Crystal & Space group & System & Theory & Remark & Result \\
\hline
Ti2Ni2GaSb & I-42d & point defect C_Sb & ML-HSE06 & further charges may be stable & transition level below conduction band (0/-1) 0.51 eV \\
CaLa3In12 & C2/m & - & ML-r2SCAN & - & resistivity times mean free path along worst axis 19.7 ×10⁻¹⁶ Ω m² \\
sodium arsenide & P63/mmc & - & ML-r2SCAN & - & refractive index 2.65 \\
K3CrH7 & Fmm2 & - & ML-r2SCAN & - & electron mass (along c) 1.28 m_e \\
LaEuBr4 & C2/c & - & ML-r2SCAN+rVV10 & - & log moment slope with log volume 0.05 \\
V6FeNi5 & Immm & - & ML-r2SCAN & - & spin polarisation of current -2 % \\
P6/mmm LaCu2(0001)/Pnnm FeP2(010) stack, lattice match 3 & - & - & ML-r2SCAN+rVV10 with HSE06 band edges & this method failed a lab check & hole barrier 1.20 eV \\
La2Hf9Zr4Ir6 & P-62m & - & ML-r2SCAN & - & density 12.7 g/cm³ \\
CaV4O10 & Pmm2 & - & ML-r2SCAN+U & - & magnon bandwidth 29 meV \\
Zr3Fe4Sn & R-3m & - & ML-r2SCAN & - & formation energy with spin-orbit coupling -0.10 eV/atom \\
La2Nb3Ge4 & Pnma & - & ML-r2SCAN & - & density 7.62 g/cm³ \\
Ca3MgCl8 & R-3m & - & ML-r2SCAN+rVV10 & - & predicted least direct gap 5.57 eV \\
TlAcO3 & P21/m & - & ML-r2SCAN+U & - & vibrational free energy (100 K) 43.4 meV/atom \\
Cu2Zn4In & Cmmm & - & ML-r2SCAN & - & highest plasma frequency 8.01 eV \\
K2NaScAs2 & Ibam & - & ML-r2SCAN+rVV10 shifted to the HSE06 gap & - & refractive index at long wavelengths 2.43 \\
Li2Cu(CO3)2 & P21/c & - & ML-r2SCAN shifted to the HSE06 gap & - & efficiency of an ideal solar cell 0.5 μm thick by direct absorption 0.0 % \\
LiCAF & Pc & - & ML-r2SCAN+rVV10 shifted to the HSE06 gap & - & birefringence at 589 nm 0.0077 \\
Mg6GaFeN6 & C2/c & - & ML-r2SCAN & - & electronic polarisability 24.1 Å³ per formula unit \\
Ba12Tb4Ga3Pt & Pc & - & ML-r2SCAN+rVV10 & probably metallic, and in good metals electrons carry most of the heat & minimum lattice thermal conductivity 0.228 W/(m K) \\
Rb12Li7Bi3F28 & Fm-3m & - & ML-r2SCAN with spin–orbit coupling & - & conduction spin splitting coefficient α 0.0000 eV Å \\
SmBiAsClO4 & P21 & - & ML-r2SCAN with spin–orbit coupling & - & conduction spin splitting coefficient α 0.6141 eV Å \\
Imma BaAg2(011) on P63mc AlN(10-10) & - & - & ML-r2SCAN+rVV10 & - & shortest distance across 2.48 Å \\
NbCo2Ge & Fm-3m & - & ML-r2SCAN & - & states at the Fermi level 0.346 per eV per atom \\
barium cobalt vanadate & I41/acd & - & ML-r2SCAN+U & - & vibrational free energy (200 K) 56.2 meV/atom \\